Within ML-DFT (r2SCAN), tetragonal intermetallic CaPt2ZnAl [I-4m2] is found to have a 400–700 nm absorption cross section per volume of a sphere in water in the small-particle limit of 22.3 μm²/μm³.
hexagonal Hf5Si3S [P63/mcm] was studied in ML-DFT (r2SCAN), where its 400–700 nm absorption cross section per volume of a sphere in water in the small-particle limit equals 13.3 μm²/μm³.